compound, symmetry, theory, result
RbInH4, "Pnma, No. 62", ML-r2SCAN, ΔH_f -0.14 eV atom⁻¹
LiHCO3, P21, ML-r2SCAN, effective mass (holes) 10.2 mₑ
YHTaO3·H2O, "P21/c, No. 14", ML-HSE06, ε_∞ 3.94
Gd6NiO2, "P-62m, No. 189", ML-r2SCAN, average linear thermal expansivity at T = 300 K 12.5 ppm/°C